| Compound | Symmetry | Method | L* |
|---|---|---|---|
| Y2ZrNi3Si3 | P-6m2 | ML-DFT-r2SCAN | 73.2 |
| La2Pt6GeSi | I4mm | ML-DFT-r2SCAN | 78.0 |
| TiCoSb3 | Cmmm | ML-DFT-r2SCAN | 77.7 |
| BaPdCu2Ga4 | R-3m | ML-DFT-r2SCAN | 78.3 |
| CrCo2Pd | P4/mmm | ML-DFT-r2SCAN | 84.3 |
| CeAlZnSnPd | P-6m2 | ML-DFT-r2SCAN | 76.9 |
| Sr4Mg3Al5 | P63/mmc | ML-DFT-r2SCAN | 82.6 |
| ZrCo2Cu | P4/mmm | ML-DFT-r2SCAN | 83.4 |